# Neural-network predictions (not simulated directly)

ML-r2SCAN run on NpBaCl6 (space group R-3) finished: electronic contribution to the dielectric constant from r2SCAN = 3.12
ML-r²SCAN+U run on Ta2MgSi4O12 (space group C2) finished: hole effective mass = 4.4 mₑ
ML-r²SCAN, quasi-harmonic to first order run on CaSbAsO4 (space group R-3m) finished: mean linear thermal expansion coefficient at 300 K from r2SCAN = 9.9 ×10⁻⁶ K⁻¹
ML-r2SCAN run on InPtF5 (space group P6_3/mmc) finished: predicted bandgap energy = 1.33 eV